# ML estimates for known or invented materials

[ML-r2SCAN with HSE06 band edges] ZrRh₃–GaN(0001) interface (remark: this method failed a lab check): ΦBn = 1.5 eV
[ML-r2SCAN+rVV10 with HSE06 band edges] ML ZrS₃ on a Ru(112̄0) electrode (remark: this method failed a lab check): ΦBn = 0.1 eV
[ML-r2SCAN+rVV10] film of Pd(001) on N-terminated Ti₃AlN(111) (antiperovskite type) (remark: this method failed a lab check): work of separation (WoS) = 4.4 J/m^2
[ML-HSE06 on a learned potential's paths] PdPt₂P₆ [Pbca], phosphorus vacancy diffusion, ion charge: 2, path: the easiest: migration energy = 1.6 eV
[ML-r2SCAN+rVV10 with HSE06 band edges] P212121 Ag2SiO3(001) on P-3m1 CaMg2Bi2(0001): valence band discontinuity ΔEv (positive if higher in Ag₂SiO₃) = -2.0 eV
[ML-DFT-r2SCAN] Ca3MgH8 [P-4m2]: effective mass (holes) = 1.1 m_e
[ML-DFT-r2SCAN] CrTc₃(110) [P4₂/mmc]: work function = 4.4 eV
[an ML model of a dielectric-dependent hybrid with spin–orbit coupling] PbHfO3/KTaO3 on LSAT(001) (remark: this method failed a lab check): conduction band discontinuity ΔEc (positive if higher in KTaO₃) = -0.3 eV